Properties predicted by machine learning (not first-principles results):

We ran ML-r²SCAN+rVV10 on monolayer GeS on graphite and found that its unrelaxed W_sep is 0.3 J m⁻².
We ran ML-r²SCAN+rVV10 on 1L WSi2N4/TaN(110) and found that its unrelaxed W_sep is 1.1 J m⁻².
When 1L α-In2Se3 (octahedral In down)/Mo(111) is calculated with ML-r²SCAN+rVV10, the unrelaxed W_sep is 4.3 J m⁻².
We ran ML-r²SCAN+rVV10 on 1L WS2/Ta(110) and found that its unrelaxed W_sep is 1.8 J m⁻².
When 1L antimonene/PdBi2 is calculated with ML-r²SCAN+rVV10, the unrelaxed W_sep is 0.3 J m⁻².
We ran ML-r²SCAN+rVV10 on monolayer WSSe (S side down) on Al(100) and found that its unrelaxed W_sep is 0.4 J m⁻².
We ran ML-r²SCAN+rVV10 on monolayer SnO on Rh(111) and found that its unrelaxed W_sep is 2.3 J m⁻².
We ran ML-r²SCAN+rVV10 on 1L PbI2/Ti(11-20) and found that its unrelaxed W_sep is 3.2 J m⁻².